Surrogate-model predictions

GeO2 (P3121), +3 state of diffusing Pd interstitials, α-quartz by estimated r2SCAN → migration energy 0.77 eV
Al2O3, interstitial Ta atom in the +2 charge state, θ-phase by ML-predicted HSE06 → migration barrier 1.47 eV
BeO, Se interstitial in the +2 charge state, wurtzite by ML-estimated HSE06 → hopping barrier for long-range diffusion 2 eV
GaSb (F-43m), Ti migration by the vacancy mechanism, zinc-blende, on Ga's site, paired with a vacancy of Ga, charge -2 by surrogate HSE06 → migration barrier 1.83 eV
Ge (Fd-3m), Te on the Ge site paired with a Ge vacancy carrying total charge +1, diamond-cubic by estimated r2SCAN → migration energy 1.25 eV
Ga2O3, vacancy-mediated Si_O (V_O partner) carrying total charge 0, β-phase by surrogate HSE06 → energy barrier for diffusion (excluding formation) 3.01 eV
SiC, +6 state of interstitial W, 3C by ML-predicted HSE06 → migration enthalpy 3.74 eV
ZnTe (F-43m), P in interstitial configuration, q = +1, zinc-blende by surrogate HSE06 → hopping barrier for long-range diffusion 0.63 eV
ZnO (P63mc), Br substituting O and migrating via a O vacancy [+1], wurtzite by ML-estimated HSE06 → rate-limiting migration barrier 2.78 eV
bixbyite In2O3, Re(In) diffusing via V(In) in charge state +1 by ML-HSE06 → migration barrier 3.13 eV
NiSi2, Si-site Cu with an adjacent Si vacancy, fluorite-type by ML-estimated r2SCAN → energy barrier for diffusion (excluding formation) 1.67 eV
zinc-blende CdTe, interstitial Ti carrying total charge +3 by ML-predicted HSE06 → long-range migration barrier 1.23 eV
zinc-blende AlAs, substitutional Ca on the Al sublattice diffusing with a Al vacancy in the -4 charge state by ML-HSE06 → activation energy for migration 2.12 eV
TiO2, mobile interstitial F in the -1 charge state, rutile by ML-predicted r2SCAN → migration energy 0.6 eV
zinc-blende GaP, As_P + V_P complex, q = +1 by ML-estimated HSE06 → hopping barrier for long-range diffusion 2.86 eV
InGaAs2 (P-4m2), F on As moving with a neighbouring V_As in charge state +3, ordered zinc-blende by surrogate r2SCAN → migration barrier 2.13 eV
LiTaO3 (R3c), interstitial Co atoms [+3], rhombohedral by surrogate r2SCAN → kinetic barrier to long-range diffusion 2.45 eV
BN (P63/mmc), Pd_i carrying total charge +1, hexagonal by ML-estimated r2SCAN → hopping barrier for long-range diffusion 0.16 eV
HfO2 (Pca21), N migration by the vacancy mechanism, polar orthorhombic, on O's site, paired with a vacancy of O, charge -1 by ML-estimated HSE06 → rate-limiting migration barrier 2.91 eV
monoclinic ZrO2, vacancy-assisted As on O sites (with V_O) with charge -1 by ML-predicted r2SCAN → activation energy for migration 2.97 eV
CaF2 (Fm-3m), vacancy-mediated Si diffusion, fluorite-type, on Ca's site, paired with a vacancy of Ca, charge -2 by estimated r2SCAN → migration barrier 1.8 eV
ZnSe (F-43m), 0 state of the P interstitial, zinc-blende by estimated r2SCAN → activation energy for migration 0.75 eV
orthorhombic YF3, S interstitial with charge +2 by ML-estimated r2SCAN → activation energy for migration 1.23 eV
Y3Al5O12 (Ia-3d), B atom at an interstitial site carrying total charge -1, garnet by ML-HSE06 → rate-limiting migration barrier 1.35 eV
orthorhombic Si2N2O, interstitial Ti atoms, q = +1 by ML-r2SCAN → migration energy 0.81 eV
ZnS, F(S) diffusing via V(S), q = +3, zinc-blende by surrogate HSE06 → migration barrier 1.71 eV
Y2O3, Cl_O with a neighbouring V_O in charge state -1, bixbyite by ML-estimated r2SCAN → migration energy 2.9 eV
SnO2, Zr_i in charge state +3, rutile by surrogate r2SCAN → energy barrier for diffusion (excluding formation) 1.14 eV
YOF (R-3m), migration of interstitial gold, rhombohedral, charge +1 by estimated HSE06 → energy barrier for diffusion (excluding formation) 1.39 eV
Cu2O, diffusing N interstitials, q = 0, cuprite by estimated r2SCAN → hopping barrier for long-range diffusion 1.09 eV
C (Fd-3m), diffusing Mn interstitials [+2], diamond-cubic by surrogate r2SCAN → migration barrier 1.97 eV
La2O3 (P-3m1), interstitial nickel diffusion, hexagonal, charge +1 by surrogate r2SCAN → migration energy 0.66 eV